Surrogate-model predictions

Fm-3m AgCl(100) on P4/nmm BiOCl(001) was studied in surrogate r2SCAN+rVV10, where its work of separation equals 0.52 J/m^2.
the Pa(110) (I4/mmm)/MnSb(10-10) (P63/mmc) interface was studied in surrogate r2SCAN+rVV10, where its work of separation equals 2.72 J/m^2.